# Machine-learning estimates for materials that may not exist (not simulated directly)

1. Ca1 Sb2 Zn2 in P3̄m1, (101̄1) surface: ML-r²SCAN ionization potential 3.96 eV
2. Ba5 Nb1 O4 in C2/c: ML-r²SCAN formation enthalpy -2.18 eV atom⁻¹